Machine-learning estimates, not calculations

surrogate HSE06 predicts that In on the Hf site paired with an O_i interstitial in monoclinic HfO2 has a reaction energy gain for In_Hf(-1) + O_i(+2) → In_Hf–O_i(+1) of 0.93 eV.
estimated HSE06 predicts that the Au_Ge-N_Ge complex in diamond-cubic Ge [Fd-3m] has a binding energy when E_F lies at mid-gap of 1.3 eV.
estimated HSE06 gives an extra Na atom between lattice sites in the first coordination shell of the Se_Si substitutional defect in c-Si an association energy for Se_Si(0) + Na_i(+1) + e⁻ → Se_Si–Na_i(0) of 0.57 eV.
estimated HSE06 gives the 1NN complex of one Y atom in place of a host Hf atom with substitutional Ge on the Zr site in HfZrO4 [Pc] (an ordered alloy) a binding energy (positive if they attract) (Ge_Zr(0) + Y_Hf(-1) → Ge_Zr–Y_Hf(-1)) of 0.22 eV.
surrogate HSE06 predicts that N at an O site beside N at an O site in tetragonal rutile SnO2 has a binding energy with the Fermi level at the valence band's top of -0.19 eV.
surrogate HSE06 predicts that Mo on Al's site next to Ta on Al's site in theta-Al2O3 [C2/m] has a binding energy (positive if they attract) (between neutral defects) of 0.93 eV.
estimated HSE06 gives the B_Ga-Y_Ga pair in beta-Ga2O3 a binding energy in the neutral charge state of 0.37 eV.
ML-predicted HSE06 predicts that substitutional Ca on the B site paired with Ge on the B sublattice at nearest-neighbour distance in c-BN has a binding energy of the pair in charge state +1 of 0.24 eV.
ML-HSE06 gives the Ag_W-P_Se complex in bulk 2H-WSe2 a complex binding energy for total charge -2 of -0.02 eV.
ML-HSE06 gives the Si_Ga-W_Ga pair in wurtzite GaN a binding energy in the neutral charge state of 0.13 eV.
ML-predicted HSE06 gives an extra Fe atom between lattice sites as a nearest neighbour of the Re_Zn substitutional defect in crystalline InGaZnO4, with Ga and Zn ordered in rows a fixed-charge binding energy for Re_Zn(+1) + Fe_i(+1) → Re_Zn–Fe_i(+2) of 0.07 eV.
ML-estimated HSE06 gives the Ag_La-Ge_La complex in A-type La2O3 a binding energy in the neutral charge state of 3.42 eV.
surrogate HSE06 gives I in place of one N atom paired with interstitial Na in wurtzite AlN a binding energy (positive if they attract) (I_N(+2) + Na_i(+1) → I_N–Na_i(+3)) of -0.82 eV.
surrogate HSE06 predicts that Zr on the Mg site beside Cl substituting for O in rock-salt MgO has an energy gain upon Cl_O(+1) + Zr_Mg(0) + e⁻ → Cl_O–Zr_Mg(0) of 0.56 eV.
estimated HSE06 predicts that interstitial H next to interstitial vanadium (V, which isn't a vacancy) in 4H-SiC [P63mc] has a binding energy (positive if they attract) (H_i(-1) + vanadium_i(0) → H_i–vanadium_i(-1)) of 0.96 eV.
ML-estimated HSE06 predicts that Fe on Si's site next to Li on Si's site in α-quartz SiO2 [P3221] has a binding energy (positive if they attract) (Fe_Si(0) + Li_Si(-1) → Fe_Si–Li_Si(-1)) of 1.87 eV.
ML-predicted HSE06 gives the N_Si-N_Si pair in SiGe, ordered as zinc blende (the real alloy is random) a charge-conserving binding energy for N_Si(-1) + N_Si(0) → N_Si–N_Si(-1) of 0.54 eV.
ML-predicted HSE06 gives Zr on the Ga sublattice and a single Se atom replacing As on neighbouring sites in zinc-blende GaAs a binding energy for all-neutral constituents of 0.17 eV.
ML-predicted HSE06 gives a P atom occupying a Mo site paired with interstitial Ni in molybdenite (MoS2) [P63/mmc] a binding energy with pair and constituents neutral of 1.38 eV.
ML-predicted HSE06 predicts that a Fe_i interstitial beside a fluorine interstitial in bixbyite In2O3 has a binding energy of the pair in charge state +2 of 1.03 eV.
estimated HSE06 predicts that a complex of Fe on the Ge site and a C atom at an interstitial site in rutile GeO2 [P42/mnm] has a binding energy (positive if they attract) (Fe_Ge(-1) + C_i(+1) → Fe_Ge–C_i(0)) of 1.18 eV.
surrogate HSE06 gives the first-neighbour pair formed by the H_i defect and an interstitial N atom in zinc-blende ZnS [F-43m] a neutral-state association energy of 3.36 eV.
ML-HSE06 predicts that an interstitial Ni atom and Be on the C sublattice on neighbouring sites in diamond has a binding energy (positive if they attract) (Fermi level at the valence band's top) of 3.51 eV.
surrogate HSE06 gives a nearest-neighbor pair of a N interstitial and a C atom occupying an O site in alpha-BeO a binding energy (positive if they attract) (Fermi level at the conduction band's bottom) of -1.64 eV.